# Values estimated by a neural network for materials that may not exist

ML-r2SCAN+rVV10 gives tetragonal ordered CuIn0.5Al0.5S2 in I-42m a hole mass (in the ab plane) of 1.1 m_e.

ML-r²SCAN gives Tl3AlO3 in P63/m a hole mass (in the ab plane) of 1.5 m_e.

ML-r²SCAN predicts that tetragonal Li3O4P in P-42_1c has a hole mass (in the ab plane) of 7 m_e.

ML-r²SCAN predicts that rhombohedral Ca3In2O18Te6 in R-3c has a hole mass (in the ab plane) of 11 m_e.

ML-r2SCAN+rVV10 predicts that tetragonal BrCl2PSr3 in P4/mmm has a hole mass (in the ab plane) of 0.6 m_e.

ML-r2SCAN+rVV10 gives tetragonal NaBa2Al4(CO3)4(OH)8Cl in P4/nmm a hole mass (in the ab plane) of 5 m_e.

ML-r²SCAN predicts that tetragonal AlNaS4Zn2 in I-42m has a hole mass (in the ab plane) of 1.2 m_e.

ML-r2SCAN+rVV10 predicts that rhombohedral AgCa2N in R-3m has a hole mass (in the ab plane) of 1.5 m_e.